# Approximate values from a learned model for possibly hypothetical materials

CrSbSi (P63/mmc), (20-23) surface | ML-r2SCAN meta-GGA | surface energy: 0.65 J/m²
Ga4Au2PtBa (P4/mmm), (101) facet | ML-r2SCAN meta-GGA | surface energy: 0.87 J/m²